Estimates for ideal, clean interfaces

Q: What does surrogate r2SCAN+rVV10 give for L21 Co2MnAl (111) with a C15 LuIr2 (111) overlayer?
A: The ideal work of separation is 4.78 J/m².

Q: What does surrogate r2SCAN+rVV10 give for L12 Ni3Si (110) with a cubic BaMoO3 (110) overlayer?
A: The ideal work of separation is 1.92 J/m².

Q: What does surrogate r2SCAN+rVV10 give for Fm-3m CsH(110) on Pnma Ca2Sn(100)?
A: The ideal work of separation is 0.71 J/m².

Task: estimate the surrogate r2SCAN+rVV10 result for P6/mmm SrPd5(10-10) on Pm-3m YZn(110).
Answer: ideal work of separation 4.13 J/m²

Q: What does surrogate r2SCAN+rVV10 give for F-43m ZnS(110) on R-3m GeSb2Te4(0001)?
A: The ideal work of separation is 0.27 J/m².

Q: What does surrogate r2SCAN+rVV10 give for a film of CoAl (110) on BaO-terminated BaTiO3 (001) (cubic perovskite structure) (remark: this method failed a lab check: a work of adhesion's change between two substrates)?
A: The ideal work of separation is 0.81 J/m².

Task: estimate the surrogate r2SCAN+rVV10 result for Im-3m Nb(100) on P6422 TaSi2(10-10).
Answer: ideal work of separation 4.83 J/m²

Task: estimate the surrogate r2SCAN+rVV10 result for antiperovskite Na3OCl (100) with a cubic CoAl2O4 (100) overlayer.
Answer: ideal work of separation 1.99 J/m²

Q: What does surrogate r2SCAN+rVV10 give for tetragonal PdS (101) with a perovskite YScO3 (100) overlayer?
A: The ideal work of separation is 1.18 J/m².

Task: estimate the surrogate r2SCAN+rVV10 result for C2/m CuAl(001) on F-43m LiAlGe(110) (remark: this method failed a lab check: work of separation).
Answer: ideal work of separation 1.98 J/m²

Q: What does surrogate r2SCAN+rVV10 give for tetragonal TaTe4 (100) with a bcc W (110) overlayer?
A: The ideal work of separation is 1.82 J/m².

Task: estimate the surrogate r2SCAN+rVV10 result for α-Ti2Se (100) with a monoclinic TaS3 (10-1) overlayer.
Answer: ideal work of separation 3.46 J/m²

Task: estimate the surrogate r2SCAN+rVV10 result for hexagonal NiSb (0001) with an orthorhombic TiGe2 (010) overlayer.
Answer: ideal work of separation 2.7 J/m²

Task: estimate the surrogate r2SCAN+rVV10 result for I4/mcm Mo5Si3(110) on I4/mmm Mn2Au(103).
Answer: ideal work of separation 3.21 J/m²

Task: estimate the surrogate r2SCAN+rVV10 result for orthorhombic Nb3B4 (001) with a hexagonal Zr (0001) overlayer.
Answer: ideal work of separation 4.29 J/m²

Task: estimate the surrogate r2SCAN+rVV10 result for TiO2 (101) (P42/mnm) with a hexagonal Mo2GaC (0001) overlayer (remark: this method failed a lab check: work of separation).
Answer: ideal work of separation 2.74 J/m²

Q: What does surrogate r2SCAN+rVV10 give for perovskite Ti3AlC (100) with a hexagonal Ru (0001) overlayer?
A: The ideal work of separation is 4.49 J/m².

Q: What does surrogate r2SCAN+rVV10 give for tetragonal FePd (101) with a tetragonal W5Si3 (101) overlayer?
A: The ideal work of separation is 3.91 J/m².

Q: What does surrogate r2SCAN+rVV10 give for cubic V3Sn (100) with a hexagonal Ru (0001) overlayer?
A: The ideal work of separation is 4.63 J/m².

Q: What does surrogate r2SCAN+rVV10 give for cubic AcH2 (111) with a tetragonal CuAu (001) overlayer?
A: The ideal work of separation is 2.15 J/m².

Task: estimate the surrogate r2SCAN+rVV10 result for P63/mcm Zr5Si3(10-10) on P63/mmc Hf3Al3C5(0001).
Answer: ideal work of separation 3.01 J/m²

Task: estimate the surrogate r2SCAN+rVV10 result for B2 TiRe (100) with a fcc Au (111) overlayer.
Answer: ideal work of separation 3.88 J/m²

Task: estimate the surrogate r2SCAN+rVV10 result for a film of K (110) on BiOCl (001) (matlockite structure) (remark: this method failed a lab check: a work of adhesion's change between two substrates).
Answer: ideal work of separation 0.72 J/m²

Q: What does surrogate r2SCAN+rVV10 give for antifluorite Mg2Si (110) with an orthorhombic KO (010) overlayer?
A: The ideal work of separation is 0.36 J/m².